Formula	Symmetry	Functional	Formation energy [eV/atom]
tetragonal Sr2CaScN3	P4/mmm, no. 123	ML-hybrid DFT (HSE06)	-0.96
monoclinic Zr2CrS4	C2/m, no. 12	ML-DFT (r2SCAN)	-1.59